Surrogate-model predictions

Q: What does ML-DFT-r2SCAN give for diffusion of carbon-site lithium via carbon vacancies in 4H-carborundum (charge state +1)?
A: The migration barrier is 4.52 eV.